Predictions of a model fitted to DFT for known or invented materials (not simulated directly)

At the ML-r2SCAN+rVV10 level, BaAg$_{2}$ZrSe$_{3}$S (P1, triclinic) shows a mean electron effective mass of 0.73 electron masses.
According to ML-HSE06 on a learned potential's paths, migration of the Sn vacancy in SnTa$_{2}$O$_{6}$ (C2/c, monoclinic) (ion charge: 2, path: the easiest) has a migration barrier of 1.44 eV.
According to ML-r2SCAN with HSE06 band edges, Cr on Ga's site in Ga2Se3 (Cc) (in the growth that favours it most) (remark: further charges may be stable) has a formation energy with Fermi level in mid gap of 1.20 eV.
According to ML-r2SCAN+rVV10, C$_{12}$H$_{8}$NbN$_{2}$O$_{4}$ (C2/c, monoclinic) has a bulk modulus of 19.2 GPa.
At the ML-r2SCAN with HSE06's shift level, amorphous Mo45Ge30Cu25 oxide (remark: a learned potential made the glass; this method failed a lab check) shows an estimated Tauc gap of 4.02 eV.
At the ML model of a dielectric-dependent hybrid + SOC level, the junction between LaScO$_{3}$ and SrGe$_{0.25}$Ti$_{0.75}$O$_{3}$, coherently strained to (001)-oriented LaScO$_{3}$ (remark: this method failed a lab check) shows a hole barrier from the first layer into the second of -0.37 eV.
At the ML-r²SCAN level, amorphous SiO2/HfO2 with an oxide layer of Ag, at 10.9×10¹⁴ cations/cm² (remark: a learned potential made the glass; this method failed a lab check; the HfO2 is largely crystalline) shows a threshold shift of -0.945 V.
According to an ML model of a dielectric-dependent hybrid + SOC, the junction between BiLu$_{0.25}$Al$_{0.75}$O$_{3}$ and LaYO$_{3}$, coherently strained to (001)-oriented BaZr$_{0.5}$Sn$_{0.5}$O$_{3}$ (remark: this method failed a lab check) has a hole barrier from the first layer into the second of 0.50 eV.